Surrogate-model predictions

Compound, Symmetry, Case, Method, Remark, Result
cubic Y2O3, Ia-3, As on O's site next to Zn on Y's site, ML-HSE06 hybrid DFT, shallow levels aren't counted, (+6/+4) CTL above the VBM 0.22 eV
4H-SiC, -, Pd atom occupying a Si lattice site paired with a Si-site vacancy, estimated HSE06 hybrid DFT, shallow levels aren't counted, (−3/−4) CTL above the VBM 3.1 eV
rhombohedral AlLaO3, "R-3c, #167", Ga atom occupying a La lattice site paired with an interstitial F atom, surrogate HSE06 hybrid DFT, shallow levels aren't counted, (+2/+1) CTL above the VBM 0.2 eV
monoclinic HfO2, -, interstitial Cr atom paired with interstitial O, estimated HSE06 hybrid DFT, -, pairing energy for (Cr_i-O_i)× from Cr_i•• + O_i′′ (energy released on pairing) 1.65 eV